Machine-learning estimates, not calculations

1. TlSbTe$_{2}$ (0001) grown on AgScO$_{2}$ (01$\bar{1}$2): estimated r2SCAN+rVV10 work of separation 0.3 J/m²
2. Sb (0001) grown on LaCu$_{2}$ (10$\bar{1}$0): estimated r2SCAN+rVV10 work of separation 1.8 J/m²
3. PbClF (001) grown on MgGeAs$_{2}$ (100): estimated r2SCAN+rVV10 work of separation 0.5 J/m²
4. P-3m1 Ta2C(10-10) on Pm-3m LaPb3(110): estimated r2SCAN+rVV10 work of separation 2.9 J/m²
5. I41md NbAs(001) on I4/mmm In(001): estimated r2SCAN+rVV10 work of separation 2.8 J/m²
6. MoGe$_{2}$ (001) grown on rhombohedral InSe (0001): estimated r2SCAN+rVV10 (remark: this method failed a lab check: work of separation) work of separation 0.7 J/m²
7. P4/nmm BaHBr(001) on Pca21 HfO2(100): estimated r2SCAN+rVV10 work of separation 0.3 J/m²
8. Mo (110) grown on TiSi (210): estimated r2SCAN+rVV10 work of separation 4.1 J/m²